Q: What does ML-hybrid DFT (HSE06) give for a (0001) slab of ScInSe3 (R-3) (from the bulk band edges)?
A: The ionization energy is 6.8 eV.

Task: estimate the ML-hybrid DFT (HSE06) result for a (100) slab of Pt(AsO3)2 (P21/c) (from the bulk band edges).
Answer: ionization energy 8.0 eV

Task: estimate the ML-hybrid DFT (HSE06) result for a (10-2) slab of Sr4HfO6 (P21) (from the bulk band edges).
Answer: ionization energy 4.6 eV

Task: estimate the ML-hybrid DFT (HSE06) result for the (010) surface of KRbAs8O18 (P1) (from the bulk band edges).
Answer: ionization energy 7.4 eV

Task: estimate the ML-hybrid DFT (HSE06) result for the (001) surface of SrCaO2 (Pnma) (from the bulk band edges).
Answer: ionization energy 6.4 eV

Q: What does ML-DFT (r2SCAN) give for a (001) slab of Ba2YAlO5 (P21/m) (from the bulk band edges)?
A: The ionization energy is 5.0 eV.

Task: estimate the ML-DFT (r2SCAN) result for a (110) slab of SrS3O8 (P42/m) (from the bulk band edges).
Answer: ionization energy 7.0 eV

Task: estimate the ML-hybrid DFT (HSE06) result for a (010) slab of LaNb3O9 (Cmcm) (from the bulk band edges).
Answer: ionization energy 7.6 eV

Q: What does ML-DFT (r2SCAN) give for a (102) slab of TaCu2PO6F2 (P-1) (from the bulk band edges)?
A: The ionization energy is 7.5 eV.

Task: estimate the ML-DFT (r2SCAN) result for a (010) slab of trizinc divanadate (Cmce) (from the bulk band edges).
Answer: ionization energy 7.9 eV

Task: estimate the ML-hybrid DFT (HSE06) result for the (100) surface of RaSn(AsO4)2 (C2/m) (from the bulk band edges).
Answer: ionization energy 9.9 eV

Task: estimate the ML-hybrid DFT (HSE06) result for a (01-13) slab of K3Ag(SO4)2 (P-3m1) (from the bulk band edges).
Answer: ionization energy 6.5 eV

Task: estimate the ML-hybrid DFT (HSE06) result for the (110) surface of Lu2PoS2 (Immm) (from the bulk band edges).
Answer: ionization energy 5.4 eV

Task: estimate the ML-hybrid DFT (HSE06) result for a (101) slab of LaNb(PO4)2 (C2/m) (from the bulk band edges).
Answer: ionization energy 5.6 eV

Q: What does ML-hybrid DFT (HSE06) give for a (100) slab of Ga4SbP3 (P-43m) (from the bulk band edges)?
A: The ionization energy is 5.1 eV.

Task: estimate the ML-DFT (r2SCAN) result for a (110) slab of SrCaV2O7 (Pm) (from the bulk band edges).
Answer: ionization energy 7.5 eV

Task: estimate the ML-hybrid DFT (HSE06) result for a (100) slab of Mg2(PO4)Cl (Pna21) (from the bulk band edges).
Answer: ionization energy 8.7 eV

Task: estimate the ML-DFT (r2SCAN) result for the (010) surface of KNd2CuS4 (Cmcm) (from the bulk band edges) (remark: 4f levels left out).
Answer: ionization energy 3.1 eV

Task: estimate the ML-DFT (r2SCAN) result for a (001) slab of calcium titanium trioxide (Pnma) (from the bulk band edges).
Answer: ionization energy 6.5 eV

Task: estimate the ML-hybrid DFT (HSE06) result for a (20-1) slab of BaHgS2 (C2/m) (from the bulk band edges).
Answer: ionization energy 5.7 eV

Task: estimate the ML-DFT (r2SCAN) result for the (201) surface of Ti2SiO6 (P2) (from the bulk band edges).
Answer: ionization energy 8.1 eV

Q: What does ML-hybrid DFT (HSE06) give for the (11-20) surface of FrTl(SO4)2 (R-3) (from the bulk band edges)?
A: The ionization energy is 9.3 eV.

Q: What does ML-DFT (r2SCAN) give for a (11-20) slab of La6WO12 (R-3) (from the bulk band edges)?
A: The ionization energy is 3.9 eV.

Q: What does ML-r2SCAN+rVV10 give for a (111) slab of Bi4Sb2S9 (C2/c) (from the bulk band edges)?
A: The ionization energy is 5.3 eV.

Q: What does ML-hybrid DFT (HSE06) give for a (10-1) slab of Cs2CuI3 (C2/c) (from the bulk band edges)?
A: The ionization energy is 5.2 eV.

Q: What does ML-r2SCAN+rVV10 give for the (100) surface of Y7HoNbI7F64 (I-4m2) (from the bulk band edges) (remark: 4f levels left out)?
A: The ionization energy is 9.2 eV.

Task: estimate the ML-hybrid DFT (HSE06) result for a (10-10) slab of La3BeCrS7 (P63) (from the bulk band edges).
Answer: ionization energy 4.6 eV

Q: What does ML-r2SCAN+U give for a (01-15) slab of BaNi2Nb2O8 (R-3) (from the bulk band edges)?
A: The ionization energy is 7.2 eV.

Task: estimate the ML-r2SCAN+rVV10 result for a (20-1) slab of yttrium sesquioxide (C2/m) (from the bulk band edges).
Answer: ionization energy 6.6 eV

Q: What does ML-hybrid DFT (HSE06) give for the (102) surface of LiCuIn2S4 (I-42m) (from the bulk band edges)?
A: The ionization energy is 6.1 eV.

Q: What does ML-DFT (r2SCAN) give for a (001) slab of mercury(II) metavanadate (Pbca) (from the bulk band edges)?
A: The ionization energy is 7.7 eV.

Q: What does ML-hybrid DFT (HSE06) give for the (011) surface of Fe8Br7ClO8 (P1) (from the bulk band edges)?
A: The ionization energy is 7.8 eV.